- SnMgCu₂Te₂S₂ [Fmm2]: ML-HSE06 with spin-orbit coupling where it matters, averaged at 300 K, over all directions direction-averaged hole mass from HSE06 0.47 m_e
- InBiLi₂Se₄ [P2/m]: ML-DFT (r2SCAN) hole effective mass 0.54 m_e